Estimates for ideal, clean interfaces

ML-predicted r²SCAN+rVV10 run on barium oxide (100)/rubidium hexachlorostannate (110) interface finished: work of separation = 0.22 J/m²
ML-predicted r²SCAN+rVV10 run on Cu₃Sn (100)/niobium monoboride (111) interface finished: work of separation = 3.21 J/m²
ML-predicted r²SCAN+rVV10 run on R-3m BaTiF6(10-10) on Fm-3m SrTe(100) finished: work of separation = 0.34 J/m²
ML-predicted r²SCAN+rVV10 run on nickel disilicide (111)/LiZn (111) interface finished: work of separation = 1.7 J/m²
ML-predicted r²SCAN+rVV10 run on pentamolybdenum trisilicide (100)/boron (01-12) interface (remark: this method failed a lab check: work of separation) finished: work of separation = 4.11 J/m²
ML-predicted r²SCAN+rVV10 run on HfW₂ (100)/AuSn (10-10) interface finished: work of separation = 3.54 J/m²
ML-predicted r²SCAN+rVV10 run on PdCoO₂ (0001)/barium orthoplumbate (110) interface (remark: this method failed a lab check: work of separation) finished: work of separation = 2.43 J/m²
ML-predicted r²SCAN+rVV10 run on sodium oxide (111)–rhenium (0001) interface (remark: this method failed a lab check: a work of adhesion's change between two substrates) finished: work of separation = 0.56 J/m²
ML-predicted r²SCAN+rVV10 run on Nb₃Au (100)/gold (111) interface finished: work of separation = 3.44 J/m²
ML-predicted r²SCAN+rVV10 run on V₃Sn (110)/LiZn (110) interface finished: work of separation = 2.94 J/m²
ML-predicted r²SCAN+rVV10 run on neodymium monotelluride (100)/lanthanum borate (101) interface (remark: this method failed a lab check: work of separation) finished: work of separation = 0.73 J/m²
ML-predicted r²SCAN+rVV10 run on I-4 Ni3P(110) on Fm-3m Ag(100) finished: work of separation = 2.06 J/m²
ML-predicted r²SCAN+rVV10 run on cobalt disilicide (110)/Na₂PtO₂ (011) interface (remark: this method failed a lab check: work of separation) finished: work of separation = 0.8 J/m²
ML-predicted r²SCAN+rVV10 run on YMg (110)/MgPd (111) interface finished: work of separation = 2.82 J/m²
ML-predicted r²SCAN+rVV10 run on Ni(111) on Sr-ended SrMoO3(001) (cubic perovskite structure) (remark: this method has passed no lab check, and failed one on pairs that react) finished: work of separation = 1.51 J/m²
ML-predicted r²SCAN+rVV10 run on BaAgP (10-10)/cubic carbon (111) interface finished: work of separation = 1.19 J/m²
ML-predicted r²SCAN+rVV10 run on cesium germanium iodide (11-20)/terbium oxytelluride (103) interface finished: work of separation = 0.42 J/m²
ML-predicted r²SCAN+rVV10 run on TiAl(101) on LaGaO3(100) (orthorhombic perovskite structure) (remark: this method failed a lab check: a work of adhesion's change between two substrates) finished: work of separation = 2.43 J/m²
ML-predicted r²SCAN+rVV10 run on FeAl₆ (111)/FeNi (001) interface finished: work of separation = 3.56 J/m²
ML-predicted r²SCAN+rVV10 run on ruthenium dioxide (110)/calcium sulfide (100) interface (remark: this method failed a lab check: work of separation) finished: work of separation = 0.97 J/m²
ML-predicted r²SCAN+rVV10 run on iron palladium (001)/titanium dioxide (112) [I4₁/amd] interface (remark: this method failed a lab check: work of separation) finished: work of separation = 1.75 J/m²
ML-predicted r²SCAN+rVV10 run on Pm-3m PrHg(111) on Pm-3m ScPt(111) finished: work of separation = 2.66 J/m²
ML-predicted r²SCAN+rVV10 run on Pm-3m ThRh3(111) on Fd-3m Si(111) (remark: this method failed a lab check: work of separation) finished: work of separation = 3.64 J/m²
ML-predicted r²SCAN+rVV10 run on titanium(III) oxide (0001)/TaRu (110) interface finished: work of separation = 2.82 J/m²